ML estimates for known or invented materials:

Calculations on Nb4Cu7Rh7 in Cmcm with ML-r2SCAN meta-GGA yield a compression modulus of 215 GPa.

With ML-r2SCAN meta-GGA, we obtain for CaGeTe2 in #166 an average linear thermal expansivity at room temperature of 23.3 ppm/°C.

With ML-r2SCAN+rVV10, we obtain for a-Hf0.9Ti0.06Nb0.04O2.02 (remark: a learned potential made the glass) an energy of formation of -3.67 eV/atom.

Calculations on ML SnS/Pd(111) with ML-r2SCAN+rVV10 yield a work of adhesion W_adh for rigid separation of 2.01 J m-2.

Calculations on amorphous Si64Mg29Zr7 oxide with ML-r2SCAN+rVV10 (remark: a learned potential made the glass) yield an energy of formation of -3.02 eV/atom.

Calculations on Ba3Ag3Pd2 in #63 with ML-r2SCAN meta-GGA yield a bare plasma frequency ω_pl of 2.44 eV.

Calculations on InAs0.6875P0.25Sb0.0625/Al0.75Ga0.25Sb on InAs(001) with ML-HSE06 + spin-orbit coupling (remark: this method failed a lab check) yield a conduction band offset E_c(Al0.75Ga0.25Sb) − E_c(InAs0.6875P0.25Sb0.0625) of 1.27 eV.

Calculations on NaCaFeF6·H2O in #14 with ML-r2SCAN meta-GGA yield a ΔE_f of -2.70 eV/atom.